Rough figures, taken from calculations and perturbed at random.

When the hydrogen-vacancy pair (Hᵢ–Va_Al) in AlAs (remark: v_Al–H_i can rearrange into a lower defect; v_Al can rearrange into a lower defect) is treated with approximate r2SCAN, the binding energy of the complex (positive = bound) for (Va_Al–Hᵢ)[+] formed from Va_Al[0] + Hᵢ[+] is 1.10 eV.
In the case of the yttrium-carbon pair (Y_Zr–C_O) in monoclinic ZrO₂ (remark: the host may rearrange around C_O(+4)), the binding energy of the complex (positive = bound) for (C_O–Y_Zr)[3+] formed from C_O[4+] + Y_Zr[−] from approximate r2SCAN is 1.4 eV.
With the approximate HSE06 functional, the binding energy of the complex (positive = bound) for (B_C–Va_C)[0] formed from B_C[−] + Va_C[+] for the vacancy-boron pair (Va_C–B_C) in 4H-SiC works out to 1.4 eV.
In the case of Hf on Al's site next to Y on Al's site in α-Al2O3 (R-3c), the binding energy of the complex (positive = bound) for (Hf_Al–Y_Al)[0] formed from Hf_Al[0] + Y_Al[0] from approximate PBE0 is 0.69 eV.
Checked the approximate r2SCAN binding energy of the complex (positive = bound) for (As_N–Va_Ga)[0] formed from As_N[0] + Va_Ga[0] for As on N's site next to a vacancy of Ga in wurtzite GaN (P63mc) (remark: As_N–v_Ga(0) can rearrange into a lower defect; As_N–v_Ga can rearrange into a lower defect) and got about 3.9 eV.
The value we adopt for the approximate PBE0 binding energy of the complex (positive = bound) for (F_O–N_O)[0] formed from F_O[+] + N_O[−] of the nitrogen-fluorine pair (N_O–F_O) in rutile GeO₂ is 0.82 eV.
The entry for the zirconium-magnesium pair (Zr_Hf–Mg_Hf) in ferroelectric orthorhombic HfO₂ records the approximate HSE06 binding energy of the complex (positive = bound) for (Mg_Hf–Zr_Hf)[2−] formed from Mg_Hf[2−] + Zr_Hf[0] as 0.18 eV.
The binding energy of the complex (positive = bound) for (C_Si–Hᵢ)[+] formed from C_Si[0] + Hᵢ[+] that approximate r2SCAN assigns to C on Si's site next to interstitial H in zinc-blende SiGe (F-43m, an ordered alloy) (remark: C_Si–H_i(+1) can rearrange into a lower defect; C_Si–H_i can rearrange into a lower defect; C_Si(0) can rearrange into a lower defect) is 0.7 eV.
For the oxygen-beryllium pair (O_N–Be_B) in c-BN, we find the approximate PBE0 binding energy of the complex (positive = bound) for (Be_B–O_N)[0] formed from Be_B[−] + O_N[+] to be about 1.50 eV.
We report the approximate r2SCAN binding energy of the complex (positive = bound) for (Hᵢ–Oᵢ)[+] formed from Hᵢ[+] + Oᵢ[0] for the oxygen-hydrogen pair (Oᵢ–Hᵢ) in 4H-SiC as 2.46 eV.
If you need the binding energy of the complex (positive = bound) for (B_C–Be_Si)[2+] formed from B_C[+] + Be_Si[0] + h⁺ for B on C's site next to Be on Si's site in 4H-SiC (P63mc) (remark: B_C–Be_Si(+2) can rearrange into a lower defect; B_C–Be_Si(+2) has rearranged away from the named sites; B_C–Be_Si can rearrange into a lower defect), approximate HSE06 gives 3.0 eV.
